A fitted model's guesses for known or invented materials

Compound & Symmetry & Case & Theory & Remark & Result \\
\hline
V4SnC3 & P63/mmc, hexagonal & - & ML-r²SCAN & - & heat of formation -0.47 eV per atom \\
Fe2Al & P-3m1, trigonal & (10-13)-oriented surface & ML-r²SCAN & - & WF 4.42 eV \\
CaSc2TiO6 & R3, rhombohedral & H at an interstitial site (H_i) & ML-HSE06 & further charges may be stable & charge-state transition level (+1/0) referenced to the VBM 4.09 eV \\
Pnma Sb2S3(100) on Fm-3m TiC(100) & - & - & ML-r2SCAN+rVV10 & this method failed a lab check & ideal work of separation 0.56 J m⁻² \\